Output of a DFT surrogate for real and hypothetical materials (not simulated directly)

1. LaF3 (Pmmn), (010) surface: ML-r²SCAN ionisation energy 8.78 eV
2. K₂GeH₆(100) slab (Fm3̄m): ML-r²SCAN ionisation energy 4.00 eV